AgMg(110)/Mg-terminated KMgF3(001) by ML-r²SCAN+rVV10 (remark: this method failed a lab check) -> separation work 0.55 J/m2
Al3Sc(111)/Si-terminated Mo3Si(110) by ML-r²SCAN+rVV10 (remark: this method failed a lab check) -> separation work 2.88 J/m2
V(110) on Ta2Si(101) (CuAl2 structure) by ML-r²SCAN+rVV10 (remark: this method failed a lab check) -> separation work 4.90 J/m2
V(110)/VC(110) by ML-r²SCAN+rVV10 (remark: this method failed a lab check) -> separation work 6.09 J/m2
CoAl(110) on LaInO3(100) (orthorhombic perovskite structure) by ML-r²SCAN+rVV10 (remark: this method failed a lab check) -> separation work 2.00 J/m2
Pd(001)/AlN(10−10) by ML-r²SCAN+rVV10 (remark: this method failed a lab check) -> separation work 2.68 J/m2
Tl(0001)/TaN-terminated Ta2N(11−21) by ML-r²SCAN+rVV10 (remark: this method failed a lab check) -> separation work 1.75 J/m2
Fe(110)/V-terminated VB2(0001) by ML-r²SCAN+rVV10 (remark: this method failed a lab check) -> separation work 5.34 J/m2
La(111)/MoO2(−101) by ML-r²SCAN+rVV10 (remark: this method failed a lab check) -> separation work 2.95 J/m2
Ga(010)/Zr-terminated CaZrO3(010) by ML-r²SCAN+rVV10 (remark: this method failed a lab check) -> separation work 0.97 J/m2
Tl(0001)/LaScO3(010) by ML-r²SCAN+rVV10 (remark: this method failed a lab check) -> separation work 1.03 J/m2
Hf(0001)/KTaO3(110) by ML-r²SCAN+rVV10 (remark: this method failed a lab check) -> separation work 2.20 J/m2
V(110) on Mo-ended Mo2B(001) (CuAl2 structure) by ML-r²SCAN+rVV10 (remark: this method failed a lab check) -> separation work 5.53 J/m2
Hf(0001)/ZrSiO4(101) by ML-r²SCAN+rVV10 (remark: this method failed a lab check) -> separation work 2.06 J/m2
Ag(111)/Zr-terminated CaZrO3(010) by ML-r²SCAN+rVV10 (remark: this method failed a lab check) -> separation work 0.90 J/m2
Ta(110)/LaInO3(100) by ML-r²SCAN+rVV10 (remark: this method failed a lab check) -> separation work 3.28 J/m2
Ir(001) on Nb2O5(111) (B-type pentoxide structure) by ML-r²SCAN+rVV10 (remark: this method failed a lab check) -> separation work 1.40 J/m2
La(001)/BaWO4(001) by ML-r²SCAN+rVV10 (remark: this method failed a lab check) -> separation work 1.12 J/m2
Os(0001)/CaO(110) by ML-r²SCAN+rVV10 (remark: this method failed a lab check) -> separation work 1.70 J/m2
Tl(0001)/W2B(101) by ML-r²SCAN+rVV10 (remark: this method failed a lab check) -> separation work 2.15 J/m2
Fe(110)/α-silicon nitride-type Si3N4(10−10) by ML-r²SCAN+rVV10 (remark: this method failed a lab check) -> separation work 2.99 J/m2
Tl(0001)/Ta2O5(110) by ML-r²SCAN+rVV10 (remark: this method failed a lab check) -> separation work 0.62 J/m2
V(110) on PbF2(111) (fluorite structure) by ML-r²SCAN+rVV10 (remark: this method failed a lab check) -> separation work 1.86 J/m2
Ir(111)/MgTiO3(0001) by ML-r²SCAN+rVV10 (remark: this method failed a lab check) -> separation work 0.83 J/m2